crystal & symmetry & method & result \\
\hline
NiDy6Te2 & P-62m, hexagonal & ML-r2SCAN+rVV10 & perceptual lightness L* 73.7 \\
RhV14Ge & Cmmm, orthorhombic & ML-r²SCAN & E_coh 4.84 eV atom⁻¹ \\
C12H10Na2N4O10 & P21/m & ML-r2SCAN+rVV10 shifted to the HSE06 gap & estimated excess of the optical onset over the energy gap 0.078 eV \\
Hf2Cr2C3 & C2/m & ML-r²SCAN & F_vib(298 K) 42 meV/atom \\